Machine-learning estimates, not calculations

| crystal | method | remark | result |
|---|---|---|---|
| PtTe (0001) (R-3m)/RuSb2 (101) (Pnnm) stack | ML-predicted r2SCAN+rVV10 | this method failed a lab check: work of separation | interface separation energy 1.1 J/m² |
| As (0001) (R-3m)/HfSi2 (010) (Cmcm) stack | ML-predicted r2SCAN+rVV10 | - | interface separation energy 1.8 J/m² |
| K (110) on a N-terminated tungsten carbide-structured TaN (10−12) substrate | ML-predicted r2SCAN+rVV10 | this method has passed no lab check, and failed one on pairs that react | work of interfacial separation per unit area 1.3 J/m² |
| Hf (10-11) (P63/mmc)/FeRh (100) (Pm-3m) stack | ML-predicted r2SCAN+rVV10 | - | interface separation energy 4.4 J/m² |
| Ti6Ge5 (010) (Ibam)/SrN2O6 (110) (Pa-3) stack | ML-predicted r2SCAN+rVV10 | this method failed a lab check: work of separation | interface separation energy 3 J/m² |
| Rh (111) on a Si-terminated Mo3Si (110) substrate | ML-predicted r2SCAN+rVV10 | this method has passed no lab check, and failed one on pairs that react | work of interfacial separation per unit area 4.7 J/m² |
| Sr (111) on an α-cristobalite-structured SiO2 (001) substrate | ML-predicted r2SCAN+rVV10 | this method failed a lab check: a work of adhesion's change between two substrates | work of interfacial separation per unit area 2.6 J/m² |
| Ti2O (10-10) (P-3m1)/Co2MnSi (211) (Fm-3m) stack | ML-predicted r2SCAN+rVV10 | - | interface separation energy 4.3 J/m² |